Neither calculated nor measured, every value below is a machine-learned model's estimate of what the named method would find. Some random noise has been added.

ML-predicted hybrid DFT (HSE06) | a defect pair of an interstitial chlorine atom and substitutional bromine in Si | binding energy Eb (neutral pair from neutral constituents, energy cost of separating the pair) | 2.6 eV
At the ML-predicted hybrid DFT (HSE06) level, the pair binding energy (neutral defects, positive if bound) for In on Si's site next to Pt on Ge's site in zinc-blende SiGe (F-43m, an ordered alloy) is 0.3 eV.
For the antimony–cobalt complex (Sb_Ge–Co_Ge) in germanium, the binding energy of the complex (positive = bound) for neutral defects expected from ML-predicted hybrid DFT (HSE06) is 1.5 eV.
The ML-predicted hybrid DFT (HSE06) interstitial trapping energy for one W atom in an interstitial position added to a monovacancy with four As substituted in its first shell in Si (remark: all defects neutral) is 1.2 eV.
Next is diamond-cubic Ge (Fd-3m) containing Au at an interstitial site attached to the vacancy-dopant cluster ZnV (remark: all defects neutral), where ML-predicted hybrid DFT (HSE06) puts the stepwise interstitial binding energy at 4.42 eV.
The ML-predicted hybrid DFT (HSE06) number for the trap binding energy (last interstitial only, all species neutral, positive if trapped) of a cluster of three Al substituted next to a vacancy in diamond-cubic Ge (Fd-3m) with a single Cu interstitial attached is 2.39 eV.
Here the binding energy (> 0 is attractive) for neutral defects for Cu on Ge's site next to Y on Ge's site in zinc-blende SiGe (F-43m, an ordered alloy) is given by ML-predicted hybrid DFT (HSE06) as about 1.34 eV.
The interstitial trapping energy for an interstitial Co atom bound to a single Be4V defect in Si-I (remark: all defects neutral), according to ML-predicted hybrid DFT (HSE06), is 1.4 eV.
Estimated binding energy (positive if they attract) (between neutral defects) for Ta on Ge's site next to interstitial S in diamond-cubic Ge (Fd-3m) (ML-predicted hybrid DFT (HSE06)): about 2.0 eV.
